Machine-learning estimates, not calculations

Compound & Symmetry & System & Method & Result \\
\hline
zinc-blende SiGe & F-43m & C on Si's site next to N on Si's site, an ordered alloy & ML-predicted HSE06 & binding energy of the complex (positive if bound) for neutral defects 0.17 eV \\
2H-WS$_2$ & No. 194 & F in an interstitial position paired with Si on the S site & ML-HSE06 & binding energy of the complex (positive if bound) for Fermi energy at the valence band edge 0.59 eV \\